Machine-learning estimates, not calculations

rhombohedral LaAlO3 (space group R-3c), Ag on La's site next to Cd on Al's site
functional: surrogate HSE
complex binding energy (positive means attraction) for Ag_La[-] + Cd_Al[-] -> (Ag_La-Cd_Al)[2-]: 0.24 eV

alpha-quartz GeO₂ (space group P3₁21), Cu–P complex (Cu_Ge–P_Ge)
functional: ML-predicted HSE
complex binding energy (positive means attraction) for Cu_Ge[-] + P_Ge[+] -> (Cu_Ge-P_Ge)[0]: 1.32 eV